Formula	Space group	System	Method	Result
Ga3AlP4	I-42m	-	ML-r2SCAN	κ_L (avg., isotopically pure, 300 K, r2SCAN-BTE) 58 W/m·K
Mg2ScCr3Se8	R-3m	300 K	ML-r2SCAN	κ_lat without phonon-isotope scattering 10.0 W/m·K
Li2SiS3	Cc	temperature: 300	ML-r2SCAN	κ_L (avg., isotopically pure, 300 K, r2SCAN-BTE) 5.3 W/m·K
Fe2GeS4	P-42m	temperature: 300	ML-r2SCAN+rVV10	κ_L (avg., isotopically pure, 300 K, r2SCAN-BTE) 10.3 W/m·K